Rough figures, taken from calculations and perturbed at random.

Using approximate r²SCAN (Ansatz, on a learned potential's structure, grain ang: 15, mesh ang: 45, relaxed ang: 11), we find that the mean segregation energy ΔE_seg per point defect for a Σ13(134) grain boundary in tungsten with hydrogen segregated to interstitial site 2 is about -0.70 eV.
Density functional theory with approximate HSE06 with spin–orbit coupling puts the Ec(GaAs0.5625P0.0625Sb0.375) - Ec(In0.875Ga0.125As) for In0.875Ga0.125As/GaAs0.5625P0.0625Sb0.375 on InP(001) at about 0.8 eV.
For the work of separation per unit area for cubic MgTe2(100) on orthorhombic OsSb2(101), the approximate r²SCAN+rVV10 value is 1.0 J m-2.
Here the complex binding energy (positive means attraction) for EF = Ev + Eg/2 for the Li–Li complex (Li_Zn–Li_Zn) in IGZO (InGaZnO4) (#10, alloy in an ordered configuration) is given by approximate HSE06 as -0.2 eV.
The approximate PBE0 functional places the (+1/0) charge transition level above the VBM for the N–Hf complex (N_O–Hf_Al) in theta-alumina (#12) at 2.56 eV.
We consider C migration by the interstitial mechanism in BN (P63/mmc, hexagonal, charge -2), for which the approximate HSE06 ΔEm for migration in the (0 0 1) plane is about 1.3 eV.
